Within ML-r²SCAN, BaPt2Ga (R-3m) is found to have an unscreened plasma energy of the conduction electrons of 4.72 eV.
RbLiNpBr6 (P-31c) was studied in ML-HSE, where its below-gap reflectance equals 0.071.
Within ML-r²SCAN, Hf4MgPt3 (Pm) is found to have an inverse volume compressibility of 148 GPa.
Within ML-r²SCAN+rVV10, Cs5Y2Sc3Si5Te20 (P-1) is found to have a volume per atom of 37.4 Å³ per atom.
Within ML-r²SCAN, Ba2PdIn2 (C2/m) is found to have an electronic density of states at the Fermi level N(EF) of 0.653 per eV per atom.
NdCuCl4 (I4_1/a) was studied in ML-HSE (remark: 4f levels left out), where its estimated band gap with SOC equals 3.93 eV.
MgNiRhSb (Amm2) was studied in ML-r²SCAN, where its ε2^inter(1.25 eV) equals 18.6.
Within ML-r²SCAN+rVV10, ordered Sr2TeBr0.5Cl1.5 (R-3m) is found to have an estimated band gap with SOC of 2.68 eV.
Within ML-r²SCAN, La2IrAl2 (Cmmm) is found to have a Poisson ratio (ν) of 0.305.
Within ML-r²SCAN with HSE06 band edges, H at an interstitial site (H_{i}) in CdGa4As4S (R3m) (in the growth that favours it most) (remark: further charges may be stable) is found to have a formation energy (charge +1, Fermi level at VBM) of 1.14 eV.
CsBeInBr4 (P2/m) was studied in ML-r²SCAN+rVV10 shifted to the HSE06 gap, where its photon energy at which the direct absorption coefficient reaches 10 μm⁻¹ equals 4.55 eV.
Within ML-r²SCAN+U+rVV10 shifted to the HSE06 gap, MnBC5O5Br2 (P-1) is found to have an Abbe coefficient of 22.7.